Calculated results with some random noise added

- hexagonal La2O3, Sr on La's site next to interstitial H: approximate HSE06 (remark: the host may rearrange around Sr_La–H_i(+1)) location of ε(+1/0) above the valence band edge 0.91 eV
- baddeleyite (ZrO2), substitutional gallium on the zirconium sublattice beside carbon at an oxygen site: approximate HSE06 charge transition level (+2/+1) below the conduction band minimum 2.36 eV
- cubic CdTe, In on Cd's site next to Na on Cd's site: approximate HSE06 binding energy (positive if they attract) (Fermi level at the conduction band's bottom) 0.62 eV
- wurtzite GaN, 1NN complex of the H_i defect with a single Ge atom replacing Ga: approximate HSE06 fixed-charge binding energy (q = 0) 0.82 eV
- wurtzite AlN, substitutional S on the N site adjacent to Mg on the Al sublattice: approximate HSE06 (remark: at or just beyond a band edge in HSE06) 0/-1 level relative to the VBM 6.08 eV
- α-quartz SiO2, 1NN complex of C at a site normally held by O with a single Zr atom replacing Si: approximate HSE06 (remark: the host may rearrange around C_O–Zr_Si(+1)) CBM-referenced depth of ε(+1/0) 4.46 eV
- quartz-type GeO2, Pt atom at an interstitial site carrying total charge 0: approximate r2SCAN migration enthalpy (along [0 0 1]) 1.36 eV
- c-BAs, substitutional As on the B site immediately neighbouring an extra H atom between lattice sites: approximate HSE06 transition level below conduction band (0/-1) -0.19 eV
- Al2O3 (C2/m), mobile interstitial Fe [+1], θ-phase, unpaired electrons: 3: approximate r2SCAN rate-limiting migration barrier (along [0 1 0]) 0.46 eV
- Ti (P63/mmc), vacancy-assisted Pd on Ti sites (with V_Ti), hcp: approximate r2SCAN rate-limiting migration barrier (within the (0 0 1) plane) 0.67 eV
- GaP (F-43m), Ca_Ga bound to a nearest-neighbour Ga vacancy carrying total charge -4, zinc-blende: approximate HSE06 (remark: The guest and the vacancy have formal charges of one sign, so they may repel, and be kept together only by the definition; The r2SCAN search in 216 sites also met a path whose top is at only about 1.9 eV) diffusion barrier (in all three dimensions) 1.84 eV
- monoclinic HfO2, extra Cu atom between lattice sites with the Sr-on-Hf substitution as its nearest neighbour: approximate HSE06 +2/+1 level relative to the VBM 0.46 eV
- ZnO (P63mc), C migration by the vacancy mechanism, wurtzite, on O's site, paired with a vacancy of O, charge 0: approximate r2SCAN energy barrier for diffusion (excluding formation) (in all three dimensions) 1.71 eV
- HfZrO4 (Pc), interstitial H beside a W atom occupying a Hf site, an ordered alloy: approximate HSE06 energy of the -1/-2 transition above the valence band top 4.9 eV
- anatase TiO2, F_O-V_O pair carrying total charge +3: approximate r2SCAN (remark: The guest and the vacancy have formal charges of one sign, so they may repel, and be kept together only by the definition; The lowest form's or the saddle's largest moves, in the smaller cell and then in HSE06, add up to over 0.8 Å, so HSE06's value is less sure) rate-limiting migration barrier (in all three dimensions) 2.05 eV
- Cu2O (Pn-3m), interstitial Sn in the +2 charge state, cuprite: approximate HSE06 migration barrier (in all three dimensions) 0.56 eV
- Cu (Fm-3m), Re_Cu bound to a nearest-neighbour Cu vacancy, fcc: approximate r2SCAN (remark: The lowest form has the vacancy as far from the guest as the definition allows, so they may repel, and be kept together only by the definition) energy barrier for diffusion (excluding formation) (in all three dimensions) 1.16 eV
- C (Fd-3m), O_C-O_C pair: approximate HSE06 binding energy associated with O_C(-1) + O_C(0) → O_C–O_C(-1) 5.1 eV
- Pt, Mn on Pt moving with a neighbouring V_Pt, fcc: approximate r2SCAN (remark: In r2SCAN the guest polarises the host, so that the supercell has 16 Bohr magnetons at the lowest form, and 8 at the saddle) long-range migration barrier (in all three dimensions) 1.46 eV
- Co (P63/mmc), Ru migration by the vacancy mechanism, hcp, on Co's site, paired with a vacancy of Co: approximate r2SCAN migration barrier (in all three dimensions) 0.98 eV
- 4H-SiC, Ga_Si substitution paired with an O atom occupying a C site: approximate HSE06 energy released by the reaction Ga_Si(-1) + O_C(+2) → Ga_Si–O_C(+1) 1.74 eV
- bixbyite In2O3, Mg_In substitution paired with molybdenum replacing an indium atom: approximate HSE06 binding energy (positive if they attract) (Fermi level at the conduction band's bottom) 0.29 eV
- diamond cubic Si, Sn on Si's site next to interstitial Co: approximate HSE06 (remark: at or just beyond a band edge in HSE06) +1/0 thermodynamic level below the CBM -0.19 eV
- β-Ga2O3, complex of S at an O site and a V_Ga vacancy: approximate HSE06 (remark: S_O–v_Ga(+5) may not be converged; S_O–v_Ga(+3) can rearrange into a lower defect; S_O–v_Ga can rearrange into a lower defect) (+5/+3) level measured from the valence band maximum 1.27 eV
- CuAu-I ordered InGaAs2 (P-4m2), single C atom replacing As directly beside Zn substituting for Ga, an ordered alloy: approximate HSE06 pair binding energy at total charge -2 -0.18 eV
- beta-Si3N4 (P63/m), C_N-Si_N complex: approximate HSE06 (remark: the host may rearrange around C_N–Si_N(+4); C_N–Si_N(+4) may not be converged; the host may rearrange around C_N–Si_N(+2)) ε(+4/+2) measured down from the conduction band edge 5.81 eV
- zinc-blende InP, In monovacancy in the first coordination shell of Se on the P sublattice: approximate HSE06 (remark: Se_P–v_In can rearrange into a lower defect) -1/-2 transition level relative to the CBM (downward) 0.62 eV
- zinc-blende AlAs, Au_i carrying total charge -1: approximate HSE06 migration energy (in all three dimensions) 0.48 eV
- zinc-blende GaAs, one Te atom in place of a host As atom and one Ga atom in place of a host As atom side by side: approximate HSE06 binding energy of the neutral pair 1.32 eV
- MoS2 (P63/mmc), N hopping via vacancies, bulk 2H, on S's site, paired with a vacancy of S, charge +1: approximate HSE06 (remark: In r2SCAN, at the highest saddle, a mostly empty level lies below the host's valence edge, so the defect may not quite hold this charge there) long-range migration barrier (within the (0 0 1) plane) 3.14 eV
- InGaZnO4 (P2/m), complex of a vacancy left by a missing Zn atom and the Zn vacancy at nearest-neighbour separation, an ordered alloy: approximate HSE06 (remark: v_Zn–v_Zn(0) can rearrange into a lower defect; v_Zn–v_Zn can rearrange into a lower defect; the host may rearrange around v_Zn(+1); a lower state of v_Zn(+1) may be missing) binding energy (positive if they attract) (v_Zn(-1) + v_Zn(+1) → v_Zn–v_Zn(0)) 1.81 eV
- MgO, C_O-V_O pair in charge state 0, rock-salt, unpaired electrons: 2: approximate r2SCAN (remark: If the spin changes on the way, to 0 unpaired electrons, the barrier in r2SCAN could be as low as 3.45 eV; If the spin changes on the way, to 0 unpaired electrons, the barrier in HSE06 could be as low as 3.22 eV) diffusion barrier (in all three dimensions) 4.14 eV